Estimates for ideal, clean interfaces

Y2Si2O7 (010) (C2/m) covered by CaO2H2 (0001) (P-3m1) by surrogate r2SCAN+rVV10 → work of separation W_sep 1.1 J/m^2
Pr2O2Te (103) (I4/mmm) covered by W (111) (Im-3m) by surrogate r2SCAN+rVV10 (remark: this method failed a lab check: work of separation) → work of separation W_sep 2 J/m^2
GeTe (111) (Fm-3m) covered by TiO2 (110) (P4_2/mnm) by surrogate r2SCAN+rVV10 → work of separation W_sep 0.4 J/m^2
Fdd2 Sr3P4(010) on P4/nmm PbBrF(001) by surrogate r2SCAN+rVV10 → work of separation W_sep 0.4 J/m^2
NdOCl (001) (P4/nmm) covered by VP (10-10) (P6_3/mmc) by surrogate r2SCAN+rVV10 (remark: this method failed a lab check: work of separation) → work of separation W_sep 0.3 J/m^2
ScAl3N4 (010) (Cm) [wurtzite (11-20)] covered by YPO4 (110) (I4_1/amd) by surrogate r2SCAN+rVV10 → work of separation W_sep 1 J/m^2
K3OI (100) (Pm-3m) covered by V (100) (Im-3m) by surrogate r2SCAN+rVV10 (remark: this method failed a lab check: work of separation) → work of separation W_sep 1.6 J/m^2
ZrPtGe (001) (Pnma) covered by Pd7Se4 (010) (P2_12_12) by surrogate r2SCAN+rVV10 → work of separation W_sep 2.7 J/m^2
Ca4As2O (001) (I4/mmm) covered by AgBr (100) (Fm-3m) by surrogate r2SCAN+rVV10 → work of separation W_sep 1 J/m^2
Li2CeN2 (0001) (P-3m1) covered by Tm2O2S (0001) (P-3m1) by surrogate r2SCAN+rVV10 → work of separation W_sep 1.4 J/m^2
Pnma Ru2Si(010) on F-43m CdS(110) by surrogate r2SCAN+rVV10 (remark: this method failed a lab check: work of separation) → work of separation W_sep 1.6 J/m^2
ZrSi2 (010) (Cmcm) covered by Fe3Al2Si4 (010) (Cmcm) by surrogate r2SCAN+rVV10 → work of separation W_sep 3 J/m^2
CuInTe2 (110) (I-42d) covered by VB (010) (Cmcm) by surrogate r2SCAN+rVV10 (remark: this method failed a lab check: work of separation) → work of separation W_sep 2.4 J/m^2
NaYS2 (10-14) (R-3m) covered by Pd7Se2 (001) (P2_1/c) by surrogate r2SCAN+rVV10 (remark: this method failed a lab check: work of separation) → work of separation W_sep 1.3 J/m^2
Co (0001) coating on rhenium diboride-structured ReB2 (11−20) by surrogate r2SCAN+rVV10 (remark: this method has passed no lab check, and failed one on pairs that react) → work of separation W_sep 4.6 J/m^2
Ba3GeO (010) (Pnma) covered by RuAl (100) (Pm-3m) by surrogate r2SCAN+rVV10 (remark: this method failed a lab check: work of separation) → work of separation W_sep 1.6 J/m^2
Sr (0001) (P6_3/mmc) covered by Nb (111) (Im-3m) by surrogate r2SCAN+rVV10 → work of separation W_sep 1.8 J/m^2
P-3m1 Zr5Te6(10-10) on I41/amd TbPO4(100) by surrogate r2SCAN+rVV10 (remark: this method failed a lab check: work of separation) → work of separation W_sep 0.7 J/m^2
Mg3Sb2 (10-11) (P-3m1) covered by Nb6C5 (110) (C2/m) by surrogate r2SCAN+rVV10 (remark: this method failed a lab check: work of separation) → work of separation W_sep 1.7 J/m^2
MgF2 (100) (P4_2/mnm) covered by TbAs (100) (Fm-3m) by surrogate r2SCAN+rVV10 (remark: this method failed a lab check: work of separation) → work of separation W_sep 0.5 J/m^2
YB12 (111) (Fm-3m) covered by NdMg2 (111) (Fd-3m) by surrogate r2SCAN+rVV10 → work of separation W_sep 3.6 J/m^2
CoSi2 (110) (Fm-3m) covered by Ni2Ge (100) (Pnma) by surrogate r2SCAN+rVV10 → work of separation W_sep 3 J/m^2
Cr(110) on Ga2O3(100) (β-gallia structure) by surrogate r2SCAN+rVV10 (remark: this method failed a lab check: a work of adhesion's change between two substrates) → work of separation W_sep 1.4 J/m^2
MgPSe3 (0001) (R-3) covered by YOF (0001) (R-3m) by surrogate r2SCAN+rVV10 → work of separation W_sep 0.4 J/m^2